Machine-learning estimates for real and hypothetical materials.

Q: What does ML-r²SCAN give for Cu2Ni10AgPd18Au5 (Cmmm)?
A: The mean linear thermal expansion at 300 K is 13 ppm/K.

Task: estimate the ML-r²SCAN result for hexagonal RuWN$_{2}$ (P6$_{3}$/mmc).
Answer: mean linear thermal expansion at 300 K 5 ppm/K